Estimates for ideal, clean interfaces

Within ML-r2SCAN+rVV10, Pm-3m Fe4N(111) on Pm-3m Cu3Au(111) is found to have a separation work of 3.6 J/m².